| Formula | Symmetry | Theory | 589 nm absorption coefficient due to k-conserving transitions [per μm] |
|---|---|---|---|
| trigonal Cs3Mn2GeBr9 | P-3m1, no. 164 | ML-r2SCAN+rVV10 shifted to the HSE06 gap | 0.0 |
| hexagonal ScTa7O19 | P-6c2, no. 188 | ML-r2SCAN shifted to the HSE06 gap + spin-orbit coupling | 0.0 |
| monoclinic Gd4O4(BO3)I | P2_1/c, no. 14 | ML-r2SCAN shifted to the HSE06 gap | 0.0 |
| monoclinic Sr3TiTa4Se15 | Pc, no. 7 | ML-r2SCAN shifted to the HSE06 gap | 19.6 |
| orthorhombic BaLaAgSe3 | Cmcm, no. 63 | ML-r2SCAN+rVV10 shifted to the HSE06 gap | 0.0 |
| triclinic Cs4CuGaTe4 | P-1, no. 2 | ML-r2SCAN+rVV10 shifted to the HSE06 gap | 0.1 |
| GaC4N2H4Cl3 | C2/c | ML-r2SCAN+rVV10 shifted to the HSE06 gap | 0.0 |
| cubic Fr2NaAmCl6 | Fm-3m, no. 225 | ML-r2SCAN+rVV10 shifted to the HSE06 gap | 0.0 |
| SnGe2O6 | C2 | ML-r2SCAN shifted to the HSE06 gap | 0.0 |
| monoclinic Sr2LaPaO6 | P2_1/c, no. 14 | ML-r2SCAN shifted to the HSE06 gap | 0.0 |
| cubic ZnBC4N4 | P-43m, no. 215 | ML-r2SCAN shifted to the HSE06 gap | 0.0 |
| tetragonal ordered Ba0.875Sr0.125HfO3 | I4mm, no. 107 | ML-r2SCAN shifted to the HSE06 gap | 0.0 |